Estimates, from a fitted model

Each compound, then its ML-estimated high-frequency dielectric constant
zinc manganese fluoride Zn0.3Mn0.7F2: 2.15
ZrNF: 5.2
Al0.64In0.13Ga0.092B0.138N [P63mc]: 4.48
Na3Si2GaS7: 4.01
Sn2Sb2Te5 [Fm-3m]: 41.9
Ba2Zr3O8: 4.16
lutetium magnesium fluoride LuMgF5: 2.04
zirconium cobalt oxide ZrCoO3: 4.48